Predictions of a model fitted to DFT for known or invented materials (not simulated directly)

an ML model of the study of adsorption in HSE06 (starting from r2SCAN's structures) run on Sm10Te19(001) (space group P4_2/n) finished: adsorption energy of H by HSE06 = 0.42 eV
an ML model of the study of adsorption in HSE06 (starting from r2SCAN's structures) run on La2MgCrO6(021) (space group P-1) finished: adsorption energy of CO by HSE06 = -0.67 eV
ML-RPBE run on SrFe2O4(100) (space group Fd-3m) finished: adsorption energy of Cl by RPBE = -0.50 eV
an ML model of the study of adsorption in HSE06+D4 (starting from r2SCAN's structures) run on Ta4Zn3GaW(111) (space group Cmmm) finished: adsorption energy of OH by HSE06+D4 = -2.06 eV